# Values estimated by a neural network for possibly hypothetical materials (not first-principles results)

* Ar3Ga2Se7S2 in P-1: ML-r2SCAN+rVV10 orientation-averaged linear expansion coefficient α(300 K) 20.5 ppm/°C
* HfIrSiTe6 in P312: ML-r2SCAN+rVV10 E_f -0.38 eV per atom
* ScNbO4 (010) (P2/c)/NiF2 (100) (P42/mnm) interface: ML-r2SCAN+rVV10 with HSE06 band edges valence band offset of ScNbO4 with respect to NiF2 0.15 eV
* MgHg2Se3 in Imm2, Cu interstitial: ML-DD-RSH-CAM (remark: further charges may be stable) (+1/0) charge transition level above the VBM 1.37 eV